Rough figures, taken from calculations and perturbed at random

Calculations on an Y-on-Zr substitution complexed with an Al-on-Zr substitution (YZr–AlZr) in monoclinic ZrO2 (P2_1/c) with approximate hybrid DFT (HSE06) (remark: the host may rearrange around Al_Zr–Y_Zr(0)) yield a binding energy (positive if they attract) (between neutral defects) of 2.15 eV.
With approximate hybrid DFT (HSE06), we obtain for an O self-interstitial complexed with a Si-on-Hf substitution (O_i–Si_Hf) in m-HfO2 a binding energy (positive if they attract) (Si_Hf(0) + O_i(-2) → Si_Hf–O_i(-2)) of 0.97 eV.
Calculations on a N vacancy defect complexed with a Sc-on-Ga substitution (VN–ScGa) in wurtzite GaN with approximate hybrid DFT (HSE06) yield a binding energy (positive if they attract) (Sc_Ga(0) + v_N(0) → Sc_Ga–v_N(0)) of 0.26 eV.
Calculations on a Hf vacancy defect complexed with a F-on-O substitution (VHf–FO) in zircon-type HfSiO4 with approximate hybrid DFT (HSE06) (remark: the host may rearrange around F_O–v_Hf(+2); a lower state of F_O–v_Hf(+2) may be missing; the host may rearrange around v_Hf(+2)) yield a binding energy (positive if they attract) (Fermi level at the valence band's top) of 0.29 eV.
With approximate hybrid DFT (HSE06), we obtain for an O self-interstitial complexed with an O self-interstitial (O_i–O_i) in sapphire (Al2O3) (remark: O_i–O_i(-4) may not be converged) a binding energy (positive if they attract) (O_i(-2) + O_i(-2) → O_i–O_i(-4)) of 0.17 eV.
Calculations on F on O's site next to Li on Zn's site in wurtzite ZnO (P63mc) with approximate hybrid DFT (HSE06) (remark: a level of Li_Zn(0) may be missing; Li_Zn probably holds its hole too weakly here) yield a binding energy (positive if they attract) (Fermi level at the valence band's top) of 0.63 eV.
With approximate hybrid DFT (HSE06), we obtain for a Si-on-Hf substitution complexed with a N-on-O substitution (SiHf–NO) in HfZrO4 (Pc) (long-range-ordered alloy) a binding energy (positive if they attract) (Fermi level at mid-gap) of 0.82 eV.
With approximate hybrid DFT (HSE06), we obtain for a Si-on-C antisite defect complexed with a Cl-on-C substitution (SiC–ClC) in 4H-SiC a binding energy (positive if they attract) (Cl_C(+3) + Si_C(0) → Cl_C–Si_C(+3)) of -0.07 eV.
Calculations on N on O's site next to N on O's site in Cu2O (Pn-3m) with approximate hybrid DFT (HSE06) yield a binding energy (positive if they attract) (N_O(0) + N_O(+1) → N_O–N_O(+1)) of 0.71 eV.
Calculations on Ag on Zn's site next to Al on Zn's site in zinc-blende ZnS (F-43m) with approximate hybrid DFT (HSE06) yield a binding energy (positive if they attract) (Ag_Zn(-1) + Al_Zn(+1) → Ag_Zn–Al_Zn(0)) of 0.35 eV.
Calculations on Ga on Si's site next to Zn on Si's site in diamond cubic Si (Fd-3m) with approximate hybrid DFT (HSE06) yield a binding energy (positive if they attract) (Ga_Si(-1) + Zn_Si(0) → Ga_Si–Zn_Si(-1)) of 0.91 eV.
Calculations on the F interstitial complexed with a Zr-on-Si substitution (F_i–Zr_Si) in alpha-quartz SiO2 (P3_221) with approximate hybrid DFT (HSE06) (remark: Zr_Si–F_i can rearrange into a lower defect; F_i can rearrange into a lower defect) yield a binding energy (positive if they attract) (between neutral defects) of 1.16 eV.